Within ML-r2SCAN+rVV10, Ir(001) on HfC(001) (rock salt structure) (remark: this method failed a lab check) is found to have an ideal work of separation (W_sep) of 3.9 J/m².
Pt(111) on an Al-terminated V2AlC(0001) (211 MAX type) substrate was studied in ML-r2SCAN+rVV10 (remark: this method failed a lab check), where its ideal work of separation (W_sep) equals 4.8 J/m².
Cu(001) on LaScO3(010) (orthorhombic perovskite structure) was studied in ML-r2SCAN+rVV10 (remark: this method failed a lab check), where its ideal work of separation (W_sep) equals 1.4 J/m².
Bi(0001) on a BaF2(111) (fluorite type) substrate was studied in ML-r2SCAN+rVV10 (remark: this method failed a lab check), where its ideal work of separation (W_sep) equals 0.2 J/m².
Rh(001) on a Ta-terminated TaN(0001) (tungsten carbide structure) substrate was studied in ML-r2SCAN+rVV10 (remark: this method failed a lab check), where its ideal work of separation (W_sep) equals 6.6 J/m².
Cu3Au(111) on a PbF2(111) (fluorite type) substrate was studied in ML-r2SCAN+rVV10 (remark: this method failed a lab check), where its ideal work of separation (W_sep) equals 0.6 J/m².
Within ML-r2SCAN+rVV10, Pd(001) on a TaB(101) (CrB type) substrate (remark: this method failed a lab check) is found to have an ideal work of separation (W_sep) of 4.6 J/m².
Within ML-r2SCAN+rVV10, Al(111) on Nb2O5(110) (B-type pentoxide structure) (remark: this method failed a lab check) is found to have an ideal work of separation (W_sep) of 1.1 J/m².
Within ML-r2SCAN+rVV10, Al(111) on a B-terminated MoB2(0001) (rhombohedral MoB2 type) substrate (remark: this method failed a lab check) is found to have an ideal work of separation (W_sep) of 2.7 J/m².
Y(0001) on an Al-terminated Ti2AlN(0001) (211 MAX type) substrate was studied in ML-r2SCAN+rVV10 (remark: this method failed a lab check), where its ideal work of separation (W_sep) equals 2.7 J/m².
Within ML-r2SCAN+rVV10, Cu(001) on an YOF(0001) (rhombohedral oxyfluoride type) substrate (remark: this method failed a lab check) is found to have an ideal work of separation (W_sep) of 0.5 J/m².
V(110) on a Ga2O3(010) (β-gallia structure) substrate was studied in ML-r2SCAN+rVV10 (remark: this method failed a lab check), where its ideal work of separation (W_sep) equals 3.8 J/m².